Machine-learning estimates, not calculations

P63/mmc Ti3SiC2(0001) on P-3m1 ZrS2(0001) by ML-predicted r²SCAN+rVV10 (remark: this method failed a lab check: work of separation) => W_sep 2.74 J m-2
In(101)/LuIr₂(111) interface by ML-predicted r²SCAN+rVV10 => W_sep 2.68 J m-2
CrB(021)/polar orthorhombic ZrO₂(110) interface by ML-predicted r²SCAN+rVV10 (remark: this method failed a lab check: work of separation) => W_sep 2.97 J m-2
I-4 Ni3P(110) on Fm-3m Ni(111) by ML-predicted r²SCAN+rVV10 => W_sep 3.63 J m-2
P63/mcm Zr5Si3(10-10) on R-3m YOF(0001) by ML-predicted r²SCAN+rVV10 (remark: this method failed a lab check: work of separation) => W_sep 1.04 J m-2
Tm₂O₂S(01-11)/SrMg₂N₂(10-11) interface by ML-predicted r²SCAN+rVV10 => W_sep 1.37 J m-2
CrB₄(001)/La₂O₂S(0001) interface by ML-predicted r²SCAN+rVV10 (remark: this method failed a lab check: work of separation) => W_sep 1.72 J m-2
ScSb(100)/NbRu(101) interface by ML-predicted r²SCAN+rVV10 => W_sep 2.52 J m-2
P-62m TaN(10-10) on P63/mmc WB2(0001) by ML-predicted r²SCAN+rVV10 => W_sep 5.28 J m-2
Ti₅Si₄(001)/AcOCl(001) interface by ML-predicted r²SCAN+rVV10 (remark: this method failed a lab check: work of separation) => W_sep 0.59 J m-2
VTc(110)/FePt(101) interface by ML-predicted r²SCAN+rVV10 => W_sep 4.62 J m-2
P63/mcm Zr5Al3C(10-11) on Fm-3m ThN(111) by ML-predicted r²SCAN+rVV10 => W_sep 2.53 J m-2
TlBiS₂(10-14)/cubic CdS(110) interface by ML-predicted r²SCAN+rVV10 => W_sep 0.72 J m-2
TaO₂(100)/Ca₃V₂O₈(11-2) interface by ML-predicted r²SCAN+rVV10 (remark: this method failed a lab check: work of separation) => W_sep 1.16 J m-2
Fm-3m Co(110) on P6/mmm VB2(10-11) by ML-predicted r²SCAN+rVV10 => W_sep 3.78 J m-2
In(101) on MgWO4(010) (wolframite structure) by ML-predicted r²SCAN+rVV10 (remark: this method failed a lab check: a work of adhesion's change between two substrates) => W_sep 0.38 J m-2
V(110)/La₂Sn₂O₇(100) interface by ML-predicted r²SCAN+rVV10 (remark: this method failed a lab check: work of separation) => W_sep 3.71 J m-2
P42/nmc HfO2(101) on Immm CsS(011) by ML-predicted r²SCAN+rVV10 => W_sep 0.39 J m-2
Hf₃Ge₂(110)/MgB₂(10-11) interface by ML-predicted r²SCAN+rVV10 => W_sep 3.08 J m-2
P-3m1 MgBe2N2(0001) on F-43m BN(111)B by ML-predicted r²SCAN+rVV10 => W_sep 3.93 J m-2
P63/mmc MnTe(0001) on P-3m1 Mg3Sb2(0001) by ML-predicted r²SCAN+rVV10 => W_sep 0.52 J m-2
Cu₂CdGeTe₄(001)/MgH₂(110) interface by ML-predicted r²SCAN+rVV10 => W_sep 0.68 J m-2
A15 W(111)/Cu(100) interface by ML-predicted r²SCAN+rVV10 => W_sep 4.25 J m-2
NbSb₂(20-1)/Cs₂SnCl₆(100) interface by ML-predicted r²SCAN+rVV10 (remark: this method failed a lab check: work of separation) => W_sep 0.21 J m-2
Co₂B(110)/NbSe₃(001) interface by ML-predicted r²SCAN+rVV10 => W_sep 2.46 J m-2
SnSb₂Te₄(0001)/Cu₂O(111) interface by ML-predicted r²SCAN+rVV10 => W_sep 0.81 J m-2
Y₂BiO₂(103)/Ni₃N(10-11) interface by ML-predicted r²SCAN+rVV10 => W_sep 2.31 J m-2
VIr₃(100)/Y₄C₅(100) interface by ML-predicted r²SCAN+rVV10 => W_sep 2.93 J m-2
P4/mmm TaRu(101) on F-43m BeTe(110) by ML-predicted r²SCAN+rVV10 (remark: this method failed a lab check: work of separation) => W_sep 1.74 J m-2
P63/mmc Ti3AlC2(0001) on I4/mmm Y2BiO2(001) by ML-predicted r²SCAN+rVV10 => W_sep 3.34 J m-2
HfSi₂(010)/Bi₂Te₃(0001) interface by ML-predicted r²SCAN+rVV10 (remark: this method failed a lab check: work of separation) => W_sep 1.32 J m-2
Pmc21 AlInN2(010) [wurtzite (10-10)] on Fm-3m BaO(100) by ML-predicted r²SCAN+rVV10 => W_sep 1.11 J m-2